Surrogate-model predictions

{"formula": "Mg(0001)/SnO(001) (litharge structure) stack", "xc": "estimated r2SCAN+rVV10", "remark": "this method failed a lab check: a work of adhesion's change between two substrates", "interfacial work of separation [J/m²]": 0.34}
{"formula": "Ni3C(01-12)/ScAl3(111)", "xc": "estimated r2SCAN+rVV10", "interfacial work of separation [J/m²]": 4.09}
{"formula": "Im-3m Ir3Ge7(110) on P21/c As2Se3(010)", "xc": "estimated r2SCAN+rVV10", "remark": "this method failed a lab check: work of separation", "interfacial work of separation [J/m²]": 1.01}
{"formula": "Rh(111)/Al-ended Ti2AlC(0001) (211 MAX structure) stack", "xc": "estimated r2SCAN+rVV10", "remark": "this method has passed no lab check, and failed one on pairs that react", "interfacial work of separation [J/m²]": 5.03}
{"formula": "Pm-3m RuAl(110) on P6/mmm MgB2(0001)", "xc": "estimated r2SCAN+rVV10", "interfacial work of separation [J/m²]": 5.11}
{"formula": "Ibam Ba2ZnAs2(110) on P-3m1 CaMg2Sb2(0001)", "xc": "estimated r2SCAN+rVV10", "interfacial work of separation [J/m²]": 0.78}
{"formula": "MoGe2(001)/Co2FeSi(110)", "xc": "estimated r2SCAN+rVV10", "interfacial work of separation [J/m²]": 3.69}
{"formula": "TiN(100)/Ba3P4(010)", "xc": "estimated r2SCAN+rVV10", "remark": "this method failed a lab check: work of separation", "interfacial work of separation [J/m²]": 0.71}
{"formula": "HfSiS(001)/K3AuO(110)", "xc": "estimated r2SCAN+rVV10", "remark": "this method failed a lab check: work of separation", "interfacial work of separation [J/m²]": 0.32}
{"formula": "Cu2GeS3(010)/Ba2TiO4(10-1)", "xc": "estimated r2SCAN+rVV10", "interfacial work of separation [J/m²]": 1.24}
{"formula": "I41md NbAs(103) on R-3m RbErO2(10-14)", "xc": "estimated r2SCAN+rVV10", "remark": "this method failed a lab check: work of separation", "interfacial work of separation [J/m²]": 0.91}
{"formula": "Cmcm NbB(010) on Pnnm CaBr2(110)", "xc": "estimated r2SCAN+rVV10", "remark": "this method failed a lab check: work of separation", "interfacial work of separation [J/m²]": 0.7}
{"formula": "TiAl(101)/TaN(11−20) (ε-TaN structure) stack", "xc": "estimated r2SCAN+rVV10", "remark": "this method has passed no lab check, and failed one on pairs that react", "interfacial work of separation [J/m²]": 3.06}
{"formula": "Fm-3m Ir(110) on F-43m ZnSe(110)", "xc": "estimated r2SCAN+rVV10", "remark": "this method failed a lab check: work of separation", "interfacial work of separation [J/m²]": 2.57}
{"formula": "CuAu(101)/W2C(101) (ζ-Fe2N structure) stack", "xc": "estimated r2SCAN+rVV10", "remark": "this method has passed no lab check, and failed one on pairs that react", "interfacial work of separation [J/m²]": 3.16}
{"formula": "TaB2(10-11)/Ir(111)", "xc": "estimated r2SCAN+rVV10", "interfacial work of separation [J/m²]": 4.08}